Machine-learning estimates, not calculations

- SiGe, ordered as zinc blende (the real alloy is random), Co_i(+3): ML-predicted r2SCAN hopping barrier for long-range diffusion 1 eV
- zinc-blende GaAs [F-43m], complex of an extra, interstitial iron atom and interstitial sodium: surrogate HSE06 (remark: shallow levels aren't counted) +2/+1 level, VBM-referenced 0.43 eV
- α-GaN, nearest-neighbour configuration of the Nb-on-Ga substitution and Ni at an interstitial site: estimated HSE06 (remark: shallow levels aren't counted) energy of the +3/+2 transition below the conduction band bottom 2.56 eV
- bixbyite In2O3, substitutional Sc on the In site as a nearest neighbour of the Nb_In substitutional defect: ML-estimated HSE06 complex binding energy with E_F at mid-gap 0.15 eV
- CaF2 [Fm-3m], nearest-neighbour pair of Ag occupying one Ca site and one Na atom in an interstitial position: ML-HSE06 equilibrium binding energy at the conduction band's bottom 1.16 eV
- crystalline InGaZnO4, with Ga and Zn ordered in rows, nearest-neighbor pair of a Ga atom occupying a Zn site and a Be atom occupying a Zn site: estimated HSE06 binding energy (positive if they attract) (Be_Zn(0) + Ga_Zn(+1) → Be_Zn–Ga_Zn(+1)) 0.07 eV
- 4H-SiC [P63mc], N_C substitution beside Cl at a C site: ML-predicted HSE06 (remark: shallow levels aren't counted) position of the +2/+1 level above the VBM 2.17 eV
- monoclinic ZrO2 [P21/c], In at a site normally held by Zr immediately neighbouring the Be interstitial: ML-HSE06 complex binding energy, In_Zr(-1) + Be_i(0) → In_Zr–Be_i(-1) 0.26 eV